Machine-learning estimates, not calculations

{"compound": "cubic InP", "space_group": "F-43m", "system": "Ba_In-S_P pair", "method": "ML-HSE06", "binding energy of the neutral pair [eV]": 1.74}
{"compound": "monoclinic ZrO2", "space_group": "P21/c", "system": "Ba_Zr-Ta_Zr complex", "method": "ML-estimated HSE06", "binding energy of the pair in charge state -2 [eV]": 0.17}
{"compound": "crystalline InGaZnO4, with Ga and Zn ordered in rows", "system": "F on O's site next to Zr on In's site", "method": "ML-estimated HSE06", "binding energy of the pair in charge state +2 [eV]": -0.25}
{"compound": "β-Si3N4", "system": "Li_Si substitution paired with a Na atom occupying a Si site", "method": "ML-HSE06", "binding energy with pair and constituents neutral [eV]": 2.56}
{"compound": "rhombohedral LaAlO3", "system": "complex of Ga in place of one La atom and a Fe interstitial", "method": "estimated HSE06", "complex binding energy, Ga_La(0) + Fe_i(0) → Ga_La–Fe_i(0) [eV]": 1.19}
{"compound": "rutile SnO2", "system": "vacancy on the Sn sublattice and an interstitial Co atom side by side", "method": "surrogate HSE06", "stabilization energy of the pair in v_Sn(-1) + Co_i(+2) → v_Sn–Co_i(+1) [eV]": 3.97}
{"compound": "wurtzite GaN", "space_group": "P63mc", "system": "interstitial Cr as a nearest neighbour of interstitial Cr", "method": "ML-predicted HSE06", "binding energy with the Fermi level at the valence band's top [eV]": -2.29}
{"compound": "cubic diamond (C)", "system": "Ga on C's site next to O on C's site", "method": "ML-estimated HSE06", "binding energy for E_F pinned at mid-gap [eV]": 3.64}
{"compound": "C-type Y2O3", "system": "nearest-neighbor pair of substitutional Sn on the Y sublattice and Ga in place of one Y atom", "method": "surrogate HSE06", "binding energy, neutral complex from neutral partners [eV]": 0.37}
{"compound": "HfZrO4", "space_group": "Pc", "system": "single Ta atom replacing Hf next to the Ti_Hf substitutional defect, an ordered alloy", "method": "estimated HSE06", "stabilization energy of the pair in Ta_Hf(+1) + Ti_Hf(+2) → Ta_Hf–Ti_Hf(+3) [eV]": -0.07}
{"compound": "HfSiO4", "space_group": "I41/amd", "system": "In at a site normally held by Si in the first coordination shell of substitutional Zr on the Hf site", "method": "ML-HSE06", "pair binding energy (In_Si(0) + Zr_Hf(0) → In_Si–Zr_Hf(0)) [eV]": 0.13}
{"compound": "wurtzite AlN", "system": "complex of Zr on the Al site and a C interstitial", "method": "ML-estimated HSE06", "binding energy (positive if they attract) (Fermi level at the conduction band's bottom) [eV]": 1.14}
{"compound": "polar orthorhombic HfO2", "system": "Lu on Hf's site next to Y on Hf's site", "method": "estimated HSE06", "fixed-charge binding energy (q = +2) [eV]": 0.7}
{"compound": "hexagonal BN", "system": "complex of substitutional Si on the B sublattice and interstitial Mn", "method": "ML-predicted HSE06", "energy lowering upon pairing, Si_B(+1) + Mn_i(+2) → Si_B–Mn_i(+3) [eV]": -1.67}
{"compound": "bixbyite In2O3", "space_group": "Ia-3", "system": "nearest-neighbour configuration of Hf on the In sublattice and one Cr atom in an interstitial position", "method": "surrogate HSE06", "binding energy (positive if they attract) (between neutral defects) [eV]": 0.11}
{"compound": "silicon", "system": "O-on-Si substitution next to the Sn_Si substitutional defect", "method": "ML-estimated HSE06", "binding energy of the pair in charge state +1 [eV]": 0.71}
{"compound": "zinc-blende CdTe", "system": "F on Te's site next to S on Te's site", "method": "ML-estimated HSE06", "binding energy (positive if they attract) (between neutral defects) [eV]": 0.21}
{"compound": "monoclinic Ga2O3", "system": "Si_Ga substitution paired with a Na_i interstitial", "method": "ML-predicted HSE06", "binding energy (positive if they attract) (Si_Ga(+1) + Na_i(+1) → Si_Ga–Na_i(+2)) [eV]": -0.39}
{"compound": "wurtzite ZnO", "system": "N_O-Co_i complex", "method": "ML-predicted HSE06", "defect-pair binding energy for N_O(0) + Co_i(+1) → N_O–Co_i(+1) [eV]": 1.27}
{"compound": "4H-SiC", "system": "nearest-neighbor pair of a K interstitial and substitutional N on the C sublattice", "method": "estimated HSE06", "pair binding energy (N_C(+1) + K_i(+1) + 2 e⁻ → N_C–K_i(0)) [eV]": 0.43}
{"compound": "zinc-blende ZnS", "space_group": "F-43m", "system": "Re on Zn's site next to Ta on Zn's site", "method": "ML-predicted HSE06", "pair binding energy for a Fermi level at the valence band's top [eV]": -0.69}
{"compound": "low quartz (SiO2)", "system": "substitutional Be on the Si sublattice paired with substitutional N on the O sublattice", "method": "ML-estimated HSE06", "complex binding energy, Be_Si(+1) + N_O(+1) → Be_Si–N_O(+2) [eV]": 4.27}
{"compound": "sinoite (Si2N2O)", "system": "F_O substitutional defect next to substitutional Nb on the Si site", "method": "surrogate HSE06", "energy lowering upon pairing, F_O(+1) + Nb_Si(0) → F_O–Nb_Si(+1) [eV]": 0.73}
{"compound": "rutile GeO2", "space_group": "P42/mnm", "system": "complex of Ag occupying one Ge site and Sn on the Ge sublattice at nearest-neighbour separation", "method": "surrogate HSE06", "binding energy (positive if they attract) (Fermi level at mid-gap) [eV]": 0.06}
{"compound": "alpha-Al2O3", "space_group": "R-3c", "system": "1NN complex of an interstitial Al atom with substitutional C on the Al site", "method": "ML-predicted HSE06", "complex binding energy with E_F at the conduction band's bottom [eV]": 6.24}
{"compound": "SiGe, ordered as zinc blende (the real alloy is random)", "system": "N-on-Ge substitution immediately neighbouring the P-on-Ge substitution", "method": "ML-predicted HSE06", "stabilization energy of the pair in N_Ge(-1) + P_Ge(+1) → N_Ge–P_Ge(0) [eV]": 0.65}
{"compound": "CuAu-I ordered InGaAs2", "space_group": "P-4m2", "system": "Sn-on-Ga substitution next to a vacant As site, an ordered alloy", "method": "surrogate HSE06", "binding energy with pair and constituents neutral [eV]": 0.51}
{"compound": "bulk 2H-MoS2", "system": "Zr atom occupying a Mo site beside substitutional P on the Mo sublattice", "method": "estimated HSE06", "neutral complex dissociation energy [eV]": 0.54}
{"compound": "rutile TiO2", "system": "single H interstitial with Br substituting for O as its nearest neighbour", "method": "ML-HSE06", "defect-pair binding energy for Br_O(+1) + H_i(0) → Br_O–H_i(+1) [eV]": -0.06}
{"compound": "2H-WSe2", "system": "Br_Se-O_i pair", "method": "surrogate HSE06", "fixed-charge binding energy for Br_Se(+1) + O_i(0) → Br_Se–O_i(+1) [eV]": 0.12}
{"compound": "zinc-blende GaAs", "system": "Ag_Ga substitution paired with sulfur substituting for arsenic", "method": "ML-predicted HSE06", "binding energy evaluated at the valence band's top [eV]": 0.56}
{"compound": "zinc-blende GaP", "system": "Li_Ga-Zr_Ga complex", "method": "ML-predicted HSE06", "E_B (neutral) [eV]": 2.28}